| Crystal | Space group | Case | Method | Remark | Result |
|---|---|---|---|---|---|
| BaTh2SnO6 | P2_1/m | 300 K | ML-r2SCAN | - | phonon thermal conductivity of the isotopically pure crystal 2.2 W m-1 K-1 |
| LaCo7O12 | Im-3 | - | ML-r²SCAN+U | - | predicted band gap 1.5 eV |
| Bi4Ga2O11 | P-1 | - | ML-HSE06 | - | predicted band gap 2.2 eV |
| MgV3(P2O7)2 (010) surface | P2_1/c | from the bulk band edges | ML-HSE06 | - | VBM depth below vacuum 4.6 eV |
| CuMg2TeO6 | P2_1/c | Cu and Mg on each other's sites, charge: 0 | ML-r2SCAN | - | ΔE for site exchange of a nearby atom pair 0.7 eV |
| non-crystalline In5Sb18Te77 | - | - | ML-r2SCAN | a learned potential made the glass | εs 42 |
| Cs3VS4 | Pnma | - | ML-r²SCAN and r²SCAN+rVV10 | - | low-frequency dielectric constant 7 |
| CaPbGeO4 | P21 | - | ML-r2SCAN | - | optical permittivity ε_opt 3.9 |
| AgBGeSe4 | I-4 | 300 K | ML-r2SCAN | - | phonon thermal conductivity of the isotopically pure crystal 2.1 W m-1 K-1 |
| Pa-3 PdAs2 (110)/C2/c BiVO4 (010) | - | - | ML-r²SCAN+rVV10 with HSE06 band edges | this method failed a lab check | n-type barrier height 0.5 eV |
| Li3ZnAsSe | R-3m | neutral selenium-site vacancy (V_Se), Se-rich limit | ML-r²SCAN+rVV10 | - | defect formation enthalpy ΔHf 5.0 eV |
| BaxPb1−xSnO3 (x = 0.5)/CaZrO3, coherently strained to (001)-oriented Ba0.5Pb0.5SnO3 | - | - | an ML model of a dielectric-dependent hybrid + SOC | this method failed a lab check | conduction band offset ΔEc (positive if lower in the first layer) 2.7 eV |
| Ca4Ag4In | P-3m1 | (10-12) surface | ML-r2SCAN | - | vacuum work function 3.0 eV |
| K2Hg(TeO3)2 | P-1 | - | ML-r2SCAN | - | conduction-band effective mass 1.5 m_e |
| non-crystalline Ti0.41Al0.4Si0.19O1.8 | - | - | ML-r²SCAN with HSE06's shift | a learned potential made the glass; this method failed a lab check | predicted Tauc bandgap Eg 4.3 eV |
| ZnAl2Te4 | Fd-3m | Te migration by the vacancy mechanism, charge: -2, path: the easiest | ML-HSE06 on a learned potential's paths | - | migration barrier 1.3 eV |
| Pm-3m LaZn (100)/Fd-3m Mg2GeO4 (110) | - | - | ML-r²SCAN+rVV10 with HSE06 band edges | this method failed a lab check | n-type barrier height 0.8 eV |
| Fe2TiGe (110) surface | Fm-3m | - | ML-RPBE | - | ΔE_CH3* (RPBE) 0.1 eV |
| In0.75Ga0.25As0.4375P0.1875Sb0.375/AlAs1−xSbx (x = 0.875), coherently strained to (001)-oriented GaAs0.0625Sb0.9375 | - | - | ML-HSE06 + SOC | this method failed a lab check | valence band offset ΔEv (positive if lower in the second layer) 0.2 eV |
| Ba2CdB6O12 | R-3 | - | ML-r2SCAN | - | shear modulus of elasticity 26 GPa |
| LaMn3 | R-3m | (01-12) surface | ML-r²SCAN+rVV10 | - | vacuum work function 3.2 eV |
| Th3PuO8 | R-3m | phosphorus-for-plutonium substitution (P_Pu), under the most favorable growth conditions for the defect | ML-r²SCAN with HSE06 band edges | further charges may be stable | formation energy for EF in the middle of the band gap 2.2 eV |
| In0.25Al0.4375Ga0.3125N/In0.3125Al0.6875N on Al0.1875Ga0.8125N(0001) | - | - | ML-HSE06 + SOC | this method failed a lab check | conduction band offset ΔEc (positive if lower in the first layer) 0.0 eV |
| Ca2Zn3Ga | P-4 | - | ML-r2SCAN | - | incompressibility 51 GPa |